A machine-learned model estimated all of the following values to approximate the stated functional; they are not calculations or measurements. Some random noise has been added.

The value we adopt for the ML-r2SCAN film-substrate work of separation (including relaxation, with the impurity remaining on the surface where it is more stable) of NiSi(011) (MnP structure) covered first with F at 3/4 monolayer coverage and then with Bi(0001) (remark: not checked against measurements) is 0.12 J/m2.
Modelling the Rh(001)/zircon-type ScPO4(100) junction incorporating 7.9 O atoms per square nanometre (remark: this method failed a lab check: a work of adhesion's change between two substrates) with ML-r2SCAN+rVV10, one finds that the impurity-modified work of separation is about 0.72 J/m².
Question: For rutile-type MgF2(101) covered first with 9.8 atoms of O per square nanometre and then with Be(0001) (remark: this method failed a lab check: a work of adhesion's change between two substrates), what is the impurity-modified work of separation in ML-r2SCAN+rVV10? Answer: 0.8 J/m².
The ML-r2SCAN number for the relaxed interfacial work of separation of TiN(001) on B-type pentoxide-type Nb2O5(111) with O at 0.59 monolayer coverage where the two meet (remark: not checked against measurements) is 0.14 J/m2.
Note that the ML-r2SCAN+rVV10 work of separation (relaxed, with the impurity staying on whichever surface gives the lower energy) for the Cu(111)/LaScO3(100) (orthorhombic perovskite structure) interface with 8.0 atoms/nm² of N (remark: this method failed a lab check: a work of adhesion's change between two substrates) is 0.5 J/m².
The table lists the ML-r2SCAN+rVV10 work of adhesion (energy per area to part the interface into relaxed surfaces, leaving the impurity where the energy is lower) for In(101) on VN(001) (rock salt structure) with 5.2 atoms of F per square nanometre between them (remark: this method has passed no lab check, and failed one on pairs that react) as 1.11 J/m2.
For the Ir(001)/LaAlO3(11-20) (rhombohedral perovskite structure) interface after the addition of H at 1/3 monolayer coverage (remark: this method failed a lab check: a work of adhesion's change between two substrates), the relaxed interfacial work of separation at the ML-r2SCAN+rVV10 level of theory is 1.50 J/m².
